Estimated by a model fitted to DFT

ML-predicted HSE06 run on o-HfO2 (space group Pca2_1, orthorhombic), tantalum on the hafnium site adjacent to an interstitial vanadium atom finished: E_bind (Ta(Hf)^{-1} + vanadium(i)^{-1} → (Ta(Hf)–vanadium(i))^{-2}, positive means attraction) = 1.01 eV
ML-predicted HSE06 run on c-In2O3, Sn on In's site next to interstitial Cu finished: complex binding energy, Sn_In(+1) + Cu_i(+1) → Sn_In–Cu_i(+2) = -0.3 eV
ML-estimated HSE06 run on 4H-SiC, Au substituting for C with Sn occupying one C site as its nearest neighbour finished: binding energy, neutral complex from neutral partners = 0.73 eV
ML-HSE06 run on rhombohedral perovskite LaAlO3, nearest-neighbor pair of a Hf_Al substitution and a C_La substitution finished: binding energy (positive if they attract) (C_La(+1) + Hf_Al(+1) → C_La–Hf_Al(+2)) = 0.52 eV
ML-estimated HSE06 run on α-Al2O3, substitutional Fe on the Al site immediately neighbouring B at a site normally held by Al finished: energy gain upon B_Al(-2) + Fe_Al(-1) → B_Al–Fe_Al(-3) = 0.31 eV
ML-estimated HSE06 run on silicon, single Au atom replacing Si in the first coordination shell of one Ba atom in place of a host Si atom finished: pair binding energy (Au_Si(0) + Ba_Si(0) → Au_Si–Ba_Si(0)) = 2.16 eV
ML-predicted HSE06 run on alpha-GaN, substitutional Cd on the Ga site and Nb at a site normally held by Ga on neighbouring sites finished: pair binding energy for a Fermi level at the valence band's top = 0.65 eV
estimated HSE06 run on HfZrO4 (space group Pc), first-neighbour pair formed by the C-on-O substitution and Cd occupying one Zr site, an ordered alloy finished: binding energy with the Fermi level at mid-gap = 2.88 eV
surrogate HSE06 run on hexagonal La2O3 (space group P-3m1), Sb_La-Zr_La complex finished: energy released by the reaction Sb_La(-2) + Zr_La(+1) → Sb_La–Zr_La(-1) = 0.57 eV
estimated HSE06 run on quartz (SiO2) (space group P3221), Al on the Si sublattice with a single Br atom replacing O as its nearest neighbour finished: binding energy at E_F = the conduction band's bottom = -0.52 eV
estimated HSE06 run on bulk 2H-MoS2, nearest-neighbor pair of a S_i interstitial and a Na_i interstitial finished: binding energy (positive if they attract) (Na_i(+1) + S_i(-2) → Na_i–S_i(-1)) = 1.12 eV
ML-predicted HSE06 run on Si2N2O (space group Cmc21), nearest-neighbor pair of substitutional tantalum on the silicon sublattice and a Sn_Si substitution finished: binding energy when E_F lies at the valence band's top = 0.16 eV
estimated HSE06 run on quartz-type GeO2, complex of a carbon atom occupying a germanium site and a Co_i interstitial finished: equilibrium binding energy at the conduction band's bottom = 1.26 eV
ML-HSE06 run on bixbyite Y2O3, first-neighbour pair formed by Be at an interstitial site and substitutional F on the O site finished: complex binding energy with E_F at mid-gap = -0.6 eV
estimated HSE06 run on crystalline InGaZnO4, with Ga and Zn ordered in rows, complex of magnesium on the gallium site and substitutional silicon on the zinc sublattice finished: defect-pair binding energy for Mg_Ga(-1) + Si_Zn(+2) → Mg_Ga–Si_Zn(+1) = 0.79 eV
estimated HSE06 run on β-Ga2O3, Al at a site normally held by Ga in the first coordination shell of Fe at a site normally held by Ga finished: equilibrium binding energy at mid-gap = 0 eV
ML-predicted HSE06 run on cubic BN, Ga substituting for B paired with an extra, interstitial Ni atom finished: charge-neutral pair binding energy = 0.49 eV
ML-predicted HSE06 run on fluorite CaF2, Cu interstitial as a nearest neighbour of the O-on-F substitution finished: complex binding energy, O_F(-1) + Cu_i(-1) → O_F–Cu_i(-2) = -0.01 eV
ML-predicted HSE06 run on beta-Si3N4, first-neighbour pair formed by the Fe-on-Si substitution and Nb occupying one Si site finished: energy gain upon Fe_Si(-2) + Nb_Si(-1) → Fe_Si–Nb_Si(-3) = -0.37 eV
estimated HSE06 run on wurtzite AlN (space group P63mc), beryllium interstitial paired with a sodium atom at an interstitial site finished: neutral binding energy = 0.61 eV
estimated HSE06 run on monoclinic ZrO2, Sc_Zr substitutional defect in the first coordination shell of Ni at an interstitial site finished: binding energy of the +2 complex = 1.05 eV
ML-predicted HSE06 run on zinc-blende GaAs (space group F-43m), Na_Ga substitutional defect in the first coordination shell of the W-on-Ga substitution finished: binding energy with pair and constituents neutral = 2.25 eV
surrogate HSE06 run on zincite (ZnO), Ni interstitial beside Fe on the Zn site finished: binding energy for Fe_Zn(+1) + Ni_i(+2) → Fe_Zn–Ni_i(+3) = -1.03 eV